Estimates for ideal, clean interfaces

{"formula": "Cu2GeTe3 (101) [Imm2] on top of LiGa (111) [Fd-3m]", "xc": "estimated r2SCAN+rVV10", "interfacial work of separation [J/m²]": 1.4}
{"formula": "Mo2C (111)/Ta (110) interface", "xc": "estimated r2SCAN+rVV10", "remark": "this method has passed no lab check, and failed one on pairs that react", "interfacial work of separation [J/m²]": 4.5}